Source of all values: a machine-learned model estimating the named method's output, not calculations or measurements. Some random noise has been added.

Question: For a defect pair in hexagonal La2O3 with substitutional Te on the O site next to F at a site normally held by O (remark: all defects neutral), what is the pairwise binding energy in ML-predicted HSE06? Answer: 0.06 eV.
Estimated interfacial work of separation (both surfaces relaxed, impurity retained by the one that binds it more strongly) for a film of Fe(110) on HfC(001) (rock salt structure) with 6.7 atoms/nm² of Si at the interface (remark: this method has passed no lab check, and failed one on pairs that react) (ML-predicted r2SCAN+rVV10): 2.54 J/m2.
The ML-predicted HSE06 neutral-state binding energy for the 1NN complex of As at a site normally held by N with a vacancy left by a missing N atom in β-Si3N4 is about 1.48 eV.
The ML-predicted HSE06 number for the binding energy (neutral pair relative to its separate neutral parts, positive if bound) of the nearest-neighbour configuration of an interstitial Co atom and the Br-on-O substitution in monoclinic HfO2 is -0.2 eV.
Applied to P on a host lattice site at the buried interface of CuGa2-covered Si(111) (remark: an idealized interface), ML-predicted r2SCAN gives the interface segregation energy (lowest-energy interface site minus semiconductor bulk site) as -1.3 eV.
Q: What is the ML-predicted HSE06 binding energy (cost of moving the two defects far apart, all species neutral) for the first-neighbour pair formed by Ni at an interstitial site and the Ta_i defect in Ge (Fd-3m)? A: 1.2 eV.
The entry for the nearest-neighbour pair of B at an interstitial site and Fe at an interstitial site in AlN (P63mc) records the ML-predicted HSE06 association energy (energy released on pairing, with all species neutral) as 1.78 eV.
Here the incremental binding energy (separate cluster and interstitial minus the combined complex, all neutral) for the defect in silicon made by adding the Mo_i defect to the vacancy-dopant cluster Zn3V is given by ML-predicted HSE06 as 2.42 eV.
The ML-predicted HSE06 number for the pairwise binding energy of Br on the O sublattice and a single W interstitial in adjacent positions in the Sc2O3 lattice (remark: all defects neutral) is -0.9 eV.
Note that the ML-predicted r2SCAN work of adhesion (energy per area to part the interface into relaxed surfaces, leaving the impurity where the energy is lower) for the Ru(0001)/quartz-type GeO2(0001) boundary decorated with 3.6e14 B atoms per square centimetre (remark: not checked against measurements) is 0.0 J/m2.
Evaluating the binding energy (energy released when two neutral defects form a neutral pair) for one C atom in place of a host Ge atom next to interstitial Zn in SiGe, ordered as zinc blende (the real alloy is random) with ML-predicted HSE06 gives 0.7 eV.
Our ML-predicted r2SCAN estimate of the relaxed work of separation for Au(111) on rock salt-type TiN(110) with F at a dose of 1.1e15 cm^-2 where the two meet (remark: not checked against measurements) is 0.03 J/m².
With exchange and correlation described by ML-predicted HSE06, the association energy (energy released on pairing, with all species neutral) for the Ru_Ga substitutional defect in the first coordination shell of one Cr atom in an interstitial position in GaP is 1.5 eV.
Evaluating the pairwise binding energy for the nearest-neighbour pair of Si at a site normally held by Te and a vacancy on the Mo sublattice in monolayer MoTe2 (remark: all defects neutral) with ML-predicted HSE06 gives 0.7 eV.
Result for Zn substituting for Ge in the interfacial region of Mo3Ge (A15)/Ge(110) (remark: an idealized interface), ML-predicted r2SCAN level, dopant segregation energy: -1.0 eV.
The relaxed separation work that ML-predicted r2SCAN assigns to the Fe(110)/La-ended La2SiO5(010) (X1 oxyorthosilicate structure) interface with N at an areal density of 8.1 nm^-2 (remark: not checked against measurements) is 1.42 J/m².
The ML-predicted HSE06 prediction for the binding energy (drop in energy from two distant neutral defects to one neutral pair) of InGaZnO4 with vanadium on the Ga sublattice sitting right next to a single Zn vacancy is 4.1 eV.
